A fitted model's guesses (not calculations):

1. Ta2C on InAs(110): ML-r2SCAN with HSE06 band edges (remark: this method failed a lab check) electron barrier -0.60 eV
2. MgPd5Au2 (Pbam, #55): ML-r²SCAN formation energy -0.31 eV/atom
3. Ti2TaRu3 (P4/mmm), (001) surface: ML-r²SCAN work function 3.40 eV
4. Sn (I41/amd), dilute Cu solute: ML-r²SCAN heat of solution from its element 0.75 eV
5. amorphous Ni58Ti28Bi14 oxide: ML-r2SCAN+rVV10 (remark: a learned potential made the glass) density 5.92 g/cm³
6. a-TiO2-GeO2-La2O3 (molar ratio 64.2:32.1:3.6): ML-r2SCAN with HSE06's shift (remark: a learned potential made the glass; this method failed a lab check) predicted Tauc gap 4.26 eV
7. a-B0.8Mg0.2O1.4/gallium nitride insulator-semiconductor interface: ML-r2SCAN with hybrid band edges (remark: a learned potential made the glass; this method failed a lab check) electron barrier 4.16 eV
8. ordered Al0.4Ga0.6GeAs (P3, #143): ML-HSE predicted band gap 0.99 eV
9. Na7La8Mg9 (P-3m1, #164): ML-r2SCAN, quasi-harmonic to first order mean linear thermal expansion at 300 K by r2SCAN 22.4 10⁻⁶/K
10. GeBa3S4 (R-3m, #166): ML-r2SCAN+rVV10 shear modulus 22.7 GPa
11. amorphous Ni56Co20P20W4: ML-r²SCAN (remark: a learned potential made the glass) formation energy -0.19 eV/atom
12. β-(AlxGa1−x)2O3 (x = 0.375)–β-Al0.5In0.25Ga1.25O3 heterointerface (substrate: β-AlIn0.25Ga0.75O3(−201)): an ML model of a dielectric-dependent hybrid + SOC (remark: this method failed a lab check) electron barrier from the first layer into the second -0.30 eV
13. Pd13Te2 (100) surface (P-1, #2): ML-r²SCAN surface energy 1.19 J/m2
14. Ni2TaS2 homobilayer: ML-r2SCAN+rVV10 (remark: this method failed a lab check) work of separation 0.381 J/m²
15. Y3SiPb2F21 (P4_3, #78): ML-r²SCAN mean electron effective mass 1.13 m_e
16. platinum(111)/yttrium oxide (110): ML-r2SCAN+rVV10 with HSE06 band edges electron barrier 3.10 eV